Machine-learning estimates, not calculations

β-Ga2O3 (C2/m), manganese–manganese complex (Mn_{Ga}–Mn_{Ga}) by estimated HSE06 (remark: shallow levels aren't counted) → (+/0) charge transition level above the VBM 1.6 eV
β-SiC, carbon–barium complex (C_{Si}–Ba_{C}) by ML-predicted HSE06 (remark: shallow levels aren't counted) → (0/-) charge transition level above the VBM 1.73 eV
ferroelectric orthorhombic HfO2, nickel–vacancy complex (Ni_{i}–V_{Hf}) by ML-estimated HSE06 (remark: shallow levels aren't counted) → (3-/4-) charge transition level above the VBM 4.47 eV
rutile SnO2, cobalt–silicon complex (Co_{i}–Si_{Sn}) by ML-estimated HSE06 (remark: shallow levels aren't counted) → (3+/2+) charge transition level above the VBM 0.88 eV
ZrHfO4 (Pc), gallium–arsenic complex (Ga_{O}–As_{O}), atomically ordered alloy by ML-HSE06 (remark: shallow levels aren't counted) → (4+/2+) charge transition level above the VBM 2.52 eV
Si2N2O (Cmc21), K on Si's site next to Ti on Si's site by estimated HSE06 (remark: shallow levels aren't counted) → (3-/4-) charge transition level above the VBM 6.22 eV
wurtzite GaN (P63mc), vacancy–silicon complex (V_{N}–Si_{Ga}) by ML-predicted HSE06 (remark: shallow levels aren't counted) → (2+/+) charge transition level above the VBM 2.43 eV
α-quartz GeO2 (P3121), interstitial Li next to interstitial N by estimated HSE06 (remark: shallow levels aren't counted) → (2+/+) charge transition level above the VBM 1.64 eV
2H-WSe2, zinc–hafnium complex (Zn_{W}–Hf_{W}) by ML-predicted HSE06 (remark: shallow levels aren't counted) → (2-/3-) charge transition level above the VBM 1.22 eV
diamond cubic Si, phosphorus–oxygen complex (P_{Si}–O_{Si}) by ML-HSE06 (remark: shallow levels aren't counted) → (+/0) charge transition level above the VBM 0.73 eV
tetragonal TiSrO3, silicon–calcium complex (Si_{Sr}–Ca_{Sr}) by ML-estimated HSE06 (remark: shallow levels aren't counted) → (2+/0) charge transition level above the VBM 3.04 eV
A-type La2O3, molybdenum–arsenic complex (Mo_{La}–As_{O}) by ML-estimated HSE06 (remark: shallow levels aren't counted) → (2+/+) charge transition level above the VBM 2.62 eV
ZB GaAs, selenium–iron complex (Se_{As}–Fe_{Ga}) by ML-estimated HSE06 (remark: shallow levels aren't counted) → (+/0) charge transition level above the VBM 0.06 eV
C (Fd-3m), silicon–hafnium complex (Si_{C}–Hf_{C}) by ML-estimated HSE06 (remark: shallow levels aren't counted) → (+/0) charge transition level above the VBM 2.13 eV
α-Al2O3 (R-3c), C on O's site next to interstitial Fe by estimated HSE06 (remark: shallow levels aren't counted) → (8+/6+) charge transition level above the VBM 0.57 eV
cubic BAs (F-43m), tungsten–silicon complex (W_{B}–Si_{As}) by surrogate HSE06 (remark: shallow levels aren't counted) → (2+/+) charge transition level above the VBM 0.8 eV